{"compound": "P21/c LaVO4(010) on R-3c Al6Ge5(10-11)", "method": "ML-r2SCAN+rVV10 with HSE06 band edges", "valence offset (film less substrate) [eV]": -4.26}
{"compound": "Pnma NdBO3(101) on R-3 SbI3(0001)", "method": "ML-r2SCAN+rVV10 with HSE06 band edges", "remark": "4f levels left out", "valence offset (film less substrate) [eV]": -0.45}
{"compound": "P-3m1 Tm2O2S(01-11) on I-42d ZnSnP2(110), fit 3", "method": "ML-r2SCAN+rVV10 with HSE06 band edges", "remark": "4f levels left out", "valence offset (film less substrate) [eV]": -1.36}
{"compound": "Pnma GdScO3(001) on I41/amd ScPO4(100)", "method": "ML-r2SCAN+rVV10 with HSE06 band edges", "remark": "4f levels left out", "valence offset (film less substrate) [eV]": 1.21}
{"compound": "I-42d MgGeAs2(100) on Amm2 BaTiO3(010)", "method": "ML-r2SCAN+rVV10 with HSE06 band edges", "valence offset (film less substrate) [eV]": 3.16}
{"compound": "AgGaS2 (101) (I-42d)/GdAlO3 (100) (Pnma) interface", "method": "ML-r2SCAN+rVV10 with HSE06 band edges", "remark": "4f levels left out", "valence offset (film less substrate) [eV]": 2.41}
{"compound": "NaI (110) (Fm-3m)/Ta3N5 (001) (Cmcm) interface", "method": "ML-r2SCAN+rVV10 with HSE06 band edges", "valence offset (film less substrate) [eV]": -0.43}
{"compound": "ZrO2 (110) (P21/c)/CaGe2O5 (10-1) (P-1) interface", "method": "ML-r2SCAN+rVV10 with HSE06 band edges", "valence offset (film less substrate) [eV]": -0.01}
{"compound": "Ge4As2Te7 (0001) (R-3m)/Mg2SiO4 (100) (Pnma) interface", "method": "ML-r2SCAN+rVV10 with HSE06 band edges", "valence offset (film less substrate) [eV]": 2.18}
{"compound": "BaCu2Se2 (100) (Pnma)/SrBi2O4 (100) (C2/m) interface, fit 2", "method": "ML-r2SCAN+rVV10 with HSE06 band edges", "valence offset (film less substrate) [eV]": 1.93}
{"compound": "TeO2 (101) (P41212)/TlBiS2 (0001) (R-3m) interface", "method": "ML-r2SCAN+rVV10 with HSE06 band edges", "valence offset (film less substrate) [eV]": -2.62}
{"compound": "La2Zr2O7 (110) (Fd-3m)/Si3N4 (10-10) (P31c) interface", "method": "ML-r2SCAN+rVV10 with HSE06 band edges", "valence offset (film less substrate) [eV]": -1.40}